Surrogate-model predictions

[surrogate r2SCAN+rVV10] SmRh(110) with an Y3Ge5(001) overlayer: work of interfacial separation = 2.52 J m⁻²